Surrogate-model predictions

surrogate r2SCAN+rVV10 predicts that Ta2B(211) on top of Cs(100) has an interfacial work of separation of 1.01 J m⁻². surrogate r2SCAN+rVV10 gives AlGaN2(010) [wurtzite (10-10)] on top of ThCu2P2(10-11) an interfacial work of separation of 1.16 J m⁻². surrogate r2SCAN+rVV10 gives ErAs(100) on top of NdS2(010) (remark: this method failed a lab check: work of separation) an interfacial work of separation of 0.88 J m⁻². surrogate r2SCAN+rVV10 predicts that Zr5Ge3(10-10) on top of TaN(10-11) [P-6m2] has an interfacial work of separation of 3.56 J m⁻². surrogate r2SCAN+rVV10 predicts that F-43m CuI(110) on C2/m As2Te3(201) has an interfacial work of separation of 0.23 J m⁻². surrogate r2SCAN+rVV10 gives SrAgP(10-12) on top of CaB2O4(001) an interfacial work of separation of 0.8 J m⁻². surrogate r2SCAN+rVV10 gives SrPd2(100) on top of PbS(100) (remark: this method failed a lab check: work of separation) an interfacial work of separation of 1.34 J m⁻². surrogate r2SCAN+rVV10 predicts that I4/mcm Ir3Si(101) on Pn-3m SiC2N4(111) (remark: this method failed a lab check: work of separation) has an interfacial work of separation of 1.41 J m⁻². surrogate r2SCAN+rVV10 predicts that Nb2O5(100) on top of SnSe(100) [Pnma] has an interfacial work of separation of 0.37 J m⁻². surrogate r2SCAN+rVV10 predicts that CaCl2(010) on top of LiNbO2(0001) has an interfacial work of separation of 0.29 J m⁻². surrogate r2SCAN+rVV10 predicts that PaAs2(001) on top of MgCu2(100) has an interfacial work of separation of 1.77 J m⁻². surrogate r2SCAN+rVV10 gives P-3m1 Ti2O(10-10) on Fm-3m ThSe(100) an interfacial work of separation of 2.35 J m⁻². surrogate r2SCAN+rVV10 gives TiW(110) [bcc (110)] on top of BiAlO3(11-20) (remark: this method failed a lab check: work of separation) an interfacial work of separation of 3.76 J m⁻². surrogate r2SCAN+rVV10 gives R-3m RbLuS2(10-14) on R-3m Sr2NI(10-14) an interfacial work of separation of 1.05 J m⁻². surrogate r2SCAN+rVV10 gives bcc W(110) on top of RuAl(110) an interfacial work of separation of 5.24 J m⁻². surrogate r2SCAN+rVV10 predicts that Ibam SiS2(010) on P42/mnm TiO2(100) has an interfacial work of separation of 0.21 J m⁻².